Approximate values: calculated results with some random noise added.

If you need the valence band lineup (Mg2Sn measured from CsCl) for Mg2Sn(111) (Fm-3m) grown on CsCl(110) (Pm-3m), approximate r2SCAN+rVV10 with HSE06 band edges gives about 5.08 eV.
The approximate r²SCAN value of the monovacancy formation energy for the manganese–vacancy pair moving on the iridium sublattice in iridium is 1.63 eV.
The value we adopt for the approximate HSE metastable (6+/5+) defect level below the bottom of the conduction band of S on O's site next to W on Hf's site in monoclinic HfO2 (P21/c) (remark: S_O–W_Hf(+6) may not be converged; the host may rearrange around S_O–W_Hf(+6); a level of S_O–W_Hf may be missing) is 3.33 eV.
For a system consisting of the complex formed by germanium replacing gallium and arsenic replacing nitrogen in gallium nitride, the approximate r²SCAN lowest total energy found for defects 4.54 Å apart minus that of the nearest pair in the +1 charge state is about 0.12 eV.
The short answer is that the approximate HSE (2-/3-) defect level above the top of the valence band for the complex formed by titanium replacing silicon and phosphorus replacing silicon in beta-silicon nitride (remark: some electrons of P_Si–Ti_Si(-3) may be the host's own) is 5.56 eV.
Going by approximate r2SCAN+rVV10 with HSE06 band edges, the conduction band lineup (Mo0.25W0.75Se2 measured from SnSe2) for the Mo0.25W0.75Se2/SnSe2 vdW heterojunction should be about 1.56 eV.
Question: For Al0.875Ga0.125As0.625P0.375/AlAs on GaAs(001), what is the conduction band lineup (AlAs measured from Al0.875Ga0.125As0.625P0.375) in approximate HSE06 + spin-orbit coupling? Answer: about 0.0 eV.
Note on N on O's site next to N on O's site in cubic Y2O3 (Ia-3): metastable (-/2-) defect level below the bottom of the conduction band with approximate HSE is about 3.11 eV.
The approximate r2SCAN (VASP, relaxed, force limit: 0.01) segregation energy relative to the bulk for As_Ge in the film at the a-Ti0.50(Si,Ge)0.50/Si0.5Ge0.5 interface (wide sample 6, site 24, coordinated by 7 Ti) is about -1.55 eV.
Checked the approximate r²SCAN pair binding energy ((Zn_Si–F_i)^{+} formed from Zn_Si^{0} + F_i^{+}, positive means attraction) for the complex formed by a fluorine interstitial defect and substitutional zinc in silicon and got 0.89 eV.
The table lists the approximate r2SCAN+rVV10 with HSE06 band edges valence band lineup (MoS2 measured from SnSe) for the SnSe/MoS2 vdW heterojunction (remark: this method failed a lab check: barrier for holes) as about -1.30 eV.
The approximate r²SCAN number for the migration barrier for 3D diffusion of the copper–vacancy pair moving on the platinum sublattice in platinum is 0.8 eV.
Within the approximate HSE approximation, the pair binding energy (E_F = E_v + E_g/2, positive means attraction) for In on Si's site next to interstitial C in diamond cubic Si (Fd-3m) takes the value about 0.91 eV.
